lanthanum pentaphosphide [P2₁/m] by ML-HSE06 with spin-orbit coupling where it matters, averaged at 300 K → direction-averaged hole mass from HSE06 0.71 mₑ
Bi2SnO5 [Pnma] by ML-r2SCAN+rVV10 → hole eff. mass 2.07 mₑ
RaCu(CO₃)F₂ [P6₃/m] by ML-r²SCAN → hole eff. mass 6.5 mₑ
BaNiAl₄O₈ [P2₁] by ML-r2SCAN+U → hole eff. mass 16.5 mₑ
LaAlI₄ [C2/m] by ML-r2SCAN+rVV10 → hole eff. mass 1.02 mₑ
PbScRbCl₆ [P3̄1c] by ML-r2SCAN+rVV10 → hole eff. mass 12.9 mₑ
Sr4Ga2O7 [P21/c] by ML-r²SCAN → hole eff. mass 9.2 mₑ
PuS₂Cl₂ [C2/m] by ML-r2SCAN+rVV10 → hole eff. mass 6.7 mₑ
CdBiTeSeCl [Pm] by ML-r2SCAN+rVV10 → hole eff. mass 0.71 mₑ
Ni37MnO38 [R-3] by ML-r2SCAN+U → hole eff. mass 5.8 mₑ
CsK₂Ag₃Si₂ [R3̄m] by ML-r2SCAN+rVV10 → hole eff. mass 0.74 mₑ
CsNa₂As [Pmmn] by ML-r2SCAN+rVV10 → hole eff. mass 1.09 mₑ